{"formula": "tetragonal AlCuHg2S4", "sg": "I-4, tetragonal", "case": "(110)-oriented surface, from the bulk band edges", "xc": "ML-r2SCAN meta-GGA", "ionization potential [eV]": 5.6}
{"formula": "monoclinic B5F11O3Sr", "sg": "C2/m, monoclinic", "case": "(110)-oriented surface, from the bulk band edges", "xc": "ML-HSE06 hybrid DFT", "ionization potential [eV]": 10.7}
{"formula": "tetragonal F27ORa2Sb5", "sg": "P4/nmm, tetragonal", "case": "(101)-oriented surface, from the bulk band edges", "xc": "ML-HSE06 hybrid DFT", "ionization potential [eV]": 11.0}
{"formula": "tetragonal HZO", "sg": "I41/a, tetragonal", "case": "(001)-oriented surface, from the bulk band edges", "xc": "ML-HSE06 hybrid DFT", "ionization potential [eV]": 9.0}
{"formula": "monoclinic Ca2NaO6P", "sg": "P21/c, monoclinic", "case": "(010)-oriented surface, from the bulk band edges", "xc": "ML-r2SCAN meta-GGA", "ionization potential [eV]": 6.0}
{"formula": "tetragonal C16H22CdN4O8", "sg": "I4/mmm, tetragonal", "case": "(001)-oriented surface, from the bulk band edges", "xc": "ML-r²SCAN+rVV10", "ionization potential [eV]": 5.6}
{"formula": "orthorhombic O15Se2Y6", "sg": "Ccc2, orthorhombic", "case": "(010)-oriented surface, from the bulk band edges", "xc": "ML-r2SCAN meta-GGA", "ionization potential [eV]": 6.9}
{"formula": "monoclinic Ba3In4O28RaSc12", "sg": "Cc, monoclinic", "case": "(010)-oriented surface, from the bulk band edges", "xc": "ML-HSE06 hybrid DFT", "ionization potential [eV]": 6.3}